Machine-learning estimates, not calculations

surrogate r2SCAN+rVV10 gives Fm-3m ScSb(100) on Fd-3m LaRh2(100) a separation work of 2.14 J/m².

surrogate r2SCAN+rVV10 predicts that TiRe(100) (Pm-3m) on Pm(0001) (P63/mmc) has a separation work of 3.69 J/m².

surrogate r2SCAN+rVV10 predicts that TiSb2(110) (I4/mcm) on ScNi2(111) (Fd-3m) has a separation work of 3.01 J/m².

surrogate r2SCAN+rVV10 predicts that Si3Ge(112) (P-4m2) [diamond structure (110)] on LaTaO4(001) (P21/c) has a separation work of 1.25 J/m².